Estimates from a network trained on simulations for possibly hypothetical materials (not first-principles results):

ML-DFT (r2SCAN) run on Na4MgGe2Te6 in C2, at 300 K finished: percent of heat-carrying phonon scattering due to four-phonon processes = 12.2
ML-hybrid DFT (HSE06) run on monoclinic Sn4MgTeS4 in C2/m finished: estimated E_g (with SOC) = 0.51 eV
ML-DFT (r2SCAN) run on Ca3YGa8 in P1 finished: interband part of Im ε(ω) at a photon energy of 0.75 eV = 43.1
ML-DFT (r2SCAN) run on cubic Rh2HfCu in Fm-3m finished: spontaneous magnetization = 0.051 T
ML-DFT (r2SCAN) run on Nb2InN in P-3m1 finished: crystal binding energy relative to isolated atoms = 5.66 eV atom⁻¹
ML-DFT (r2SCAN) run on cubic MnPt4 in Im-3m finished: mean acoustic wave velocity = 2.46 km/s
ML-DFT (r2SCAN) run on Y2In16Ag10Ge3 in P3m1 finished: calculated density = 7.88 g/cm3
ML-DFT (r2SCAN) run on trigonal RaPtPoO6 in P312, at 300 K finished: κ_lat (grain size 100 nm) = 3.96 W/m-K
ML-DFT (r2SCAN) run on Sr2MgScO5 in Cmc21 finished: Debye characteristic temperature from the first moment of the phonon spectrum = 558 K
ML-DFT (r2SCAN) run on triclinic Lu2Nb2SiO10 in P1 finished: frequency of the strongest IR mode = 747 cm^-1
ML-HSE06 with spin–orbit coupling run on GaN–Mg0.25Cd0.0625Zn0.6875O heterointerface, coherently strained to (0001)-oriented ZnO finished: estimated band gap of GaN = 2.96 eV
ML-DFT (r2SCAN) run on HfIr4Mo2Sn in P4/mmm finished: abs. cross section per particle volume (small sphere in water, 400–700 nm) = 7.87 μm²/μm³
ML-DFT (r2SCAN) run on CaYPt in P4/nmm finished: universal anisotropy index A^U = 1.27
ML-DFT (r2SCAN) run on monoclinic ordered CaGe0.75Si0.25 in Pm finished: 11 component of the elastic stiffness tensor in Voigt notation = 105 GPa
ML-DFT (r2SCAN) run on monoclinic La8AuGa2 in C2/m finished: Fermi-surface rms average of v_F = 2.54 ×10⁵ m/s
ML-r2SCAN+rVV10 run on Li3NdOSe2 in P4/nmm finished: calculated density = 4.61 g/cm3